Approximate values from a learned model for possibly hypothetical materials (not simulated directly)

When Sb (0001) bonded to BaWO$_4$ (001) is calculated with ML-r2SCAN+rVV10 with HSE06 band edges, the electron barrier is 2.57 eV.

When Be(0001) on SnO2(100) (rutile structure) is calculated with ML-r2SCAN+rVV10 with HSE06 band edges, the electron barrier is -0.58 eV.

We ran ML-r2SCAN+rVV10 with HSE06 band edges on CuZn (110) bonded to TiO2-terminated BaTiO$_3$ (001) and found that its electron barrier is 0.04 eV.

When CuAu(101) on YPO4(100) (zircon structure) is calculated with ML-r2SCAN+rVV10 with HSE06 band edges, the electron barrier is 3.91 eV.